## Dy4IrAl in F-43m
ML-r2SCAN meta-GGA results
bulk modulus: 72 GPa

## In2AlCrO6 (indium aluminum chromium oxide) in #146
ML-r2SCAN+U results
electron effective mass: 0.35 m0

## Cd4BeO5 in P21
ML-r2SCAN, quasi-harmonic to first order results
average linear CTE at room temperature (r2SCAN): 4.9 ×10⁻⁶ K⁻¹

## Sc2V4Zn3C3 (scandium vanadium zinc carbide) in #15
ML-r2SCAN meta-GGA results
room-temperature resistivity: 98 μΩ-cm